Output of a DFT surrogate (not simulated directly):

Crystal & Symmetry & System & Method & Remark & Result \\
\hline
Sm$_{5}$Si$_{3}$C & P6$_{3}$/mcm, no. 193 & - & ML-r2SCAN meta-GGA & - & ρ(300 K) 272 μΩ-cm \\
Pnnm FeSe2(101) on Pnma MoO3(100) & - & - & ML-r²SCAN+rVV10 with HSE06 band edges & - & valence band offset ΔE$_{v}$ (positive if lower in MoO$_{3}$) 2.4 eV \\
Sr$_{3}$Si$_{3}$PtS$_{11}$ & P$\bar{1}$, no. 2 & (001) surface & ML-r²SCAN+rVV10 & - & surface energy 0.4 J m-2 \\
P42/n Zr3Si(110) on F-43m GaAs(111)B & - & - & ML-r²SCAN+rVV10 & this method failed a lab check & separation work 3.5 J m-2 \\
NaAuO$_{2}$ & R$\bar{3}$m, no. 166 & - & ML-r²SCANh & - & estimated bandgap energy 2.7 eV \\
ordered In$_{0.875}$Al$_{0.125}$P & F$\bar{4}$3m, no. 216 & phosphorus interstitial (P$_{\mathrm{i}}$) & ML-r²SCAN with HSE06 band edges & further charges may be stable & transition level ε(+/0) measured from the VBM 0.8 eV \\
Cd$_{5}$Bi$_{2}$TeSe$_{4}$S$_{3}$ & Fdd2, no. 43 & (010) surface & ML-r2SCAN meta-GGA & - & surface energy 0.3 J m-2 \\
GaSb(110)/CoSi interface & - & - & ML-r2SCAN meta-GGA & - & specific interfacial energy 1.5 J m-2 \\